ML-r2SCAN meta-GGA gives O6 Os2 Pd1 (Immm) a bulk modulus B of 246 GPa.

ML-r2SCAN with HSE06's shift gives amorphous Zn51Hf23W18Sn8 oxide (remark: a learned potential made the glass; this method failed a lab check) an estimated Tauc-plot optical bandgap of 3.93 eV.

ML-r2SCAN meta-GGA gives Cu1 Pt1 (Pmmn) a bulk modulus B of 216 GPa.

ML-r2SCAN meta-GGA predicts that Al4 C4 Hf1(0001) (P-3m1) has a specific surface energy of 1.15 J/m2.